{"formula": "SnH4 (tin tetrahydride)", "sg": "No. 15", "xc": "ML-hybrid DFT (HSE06)", "predicted band gap [eV]": 6.0}
{"formula": "Al28Sn11Pd8", "sg": "P-3", "case": "(0001) surface", "xc": "ML-RPBE", "adsorption energy of S by RPBE [eV]": -0.7}
{"formula": "Pd4ScN3", "sg": "No. 166", "xc": "ML-DFT (r2SCAN)", "phonon-limited resistivity at 300 K [μΩ cm]": 62}
{"formula": "AlGaN2(100) [Pmc2_1] [wurtzite (11-20)]/Si2N2O(100) [Cmc2_1] interface, lattice match 2", "xc": "ML-r2SCAN+rVV10 with HSE06 band edges", "valence offset (film less substrate) [eV]": 0.5}
{"formula": "non-crystalline 38.2Y2O3–24.4Sc2O3–19.5MgO–17.9SiO2 (mol%)", "xc": "an ML model of a learned potential", "density [g/cm³]": 4.3}
{"formula": "Sb3Zr on amorphous ZrO2", "xc": "ML-DFT (r2SCAN)", "remark": "a learned potential made the glass; this method failed a lab check", "effective work function [eV]": 4.2}
{"formula": "Ag2BeSnSe4", "sg": "No. 7", "case": "point defect N_Se, in the growth that favours it most", "xc": "ML-r2SCAN+rVV10 with HSE06 band edges", "remark": "further charges may be stable", "formation energy with Fermi level in mid gap [eV]": 2.8}
{"formula": "IrO(NO3)2", "sg": "P41", "case": "(100) surface, from the bulk band edges", "xc": "ML-DFT (r2SCAN)", "ionization energy [eV]": 7.7}
{"formula": "Bi2SiO5(110) [Cmc2_1] with an Al(100) [Fm-3m] overlayer", "xc": "ML-r2SCAN+rVV10", "remark": "this method failed a lab check", "work of separation [J/m²]": 1.6}
{"formula": "Zn2As2Se6", "sg": "No. 148", "xc": "ML-r2SCAN+rVV10", "bulk modulus [GPa]": 32}
{"formula": "InxAl1−xP (x = 0.6875)/In0.375Al0.625As0.125P0.875 interface, (001) orientation, at the in-plane lattice constant of GaSb", "xc": "ML-HSE06 + spin-orbit coupling", "remark": "this method failed a lab check", "hole barrier from the first layer into the second [eV]": 0.0}
{"formula": "(010) Sr5Pt2Ag2 surface", "sg": "No. 64", "xc": "ML-DFT (r2SCAN)", "work function [eV]": 2.7}
{"formula": "ReIr on amorphous HfO2", "xc": "ML-DFT (r2SCAN)", "remark": "a learned potential made the glass; this method failed a lab check", "effective work function [eV]": 4.5}
{"formula": "Mo2Ge3", "sg": "No. 139", "xc": "ML-DFT (r2SCAN)", "bulk modulus [GPa]": 186}
{"formula": "Ta2Zn5GeO12", "sg": "No. 1", "xc": "ML-QSGW", "predicted band gap [eV]": 6.2}
{"formula": "MoS2(0001) [P6_3/mmc]/ScCl3(0001) [R-3] interface", "xc": "ML-r2SCAN+rVV10 with HSE06 band edges", "valence offset (film less substrate) [eV]": 3.2}